Learned estimates of DFT results for known or invented materials (not calculations):

formula  theory  remark  result
amorphous As22Sb14Ga8S56  ML-HSE06 hybrid DFT  a learned potential made the glass  predicted electronic gap not counting tail states 2.33 eV
glassy silicon magnesium tantalum oxide (Si0.73Mg0.21Ta0.06O1.82)  ML-r2SCAN meta-GGA  a learned potential made the glass  predicted gap with tail states 4.16 eV
glassy Si27.9Al11.4O36.4N24.3  ML-r2SCAN meta-GGA  a learned potential made the glass  predicted gap with tail states 3.64 eV
glassy Sc27.6Si13O43.4N16  ML-r2SCAN meta-GGA  a learned potential made the glass  predicted gap with tail states 3.15 eV
amorphous Si74Al19Ti7 oxynitride with 14% N  ML-r2SCAN meta-GGA  a learned potential made the glass  predicted gap with tail states 2.55 eV
glassy silicon yttrium aluminum oxide (Si0.39Y0.35Al0.26O1.695)  ML-HSE06 hybrid DFT  a learned potential made the glass  predicted gap with tail states 5.65 eV
glassy strontium silicon titanium oxide (Sr0.45Si0.37Ti0.18O1.55)  ML-HSE06 hybrid DFT  a learned potential made the glass  predicted gap with tail states 4.81 eV
amorphous Si18Ga28Te54  ML-r²SCAN+D3  a learned potential made the glass  predicted electronic gap not counting tail states 1.38 eV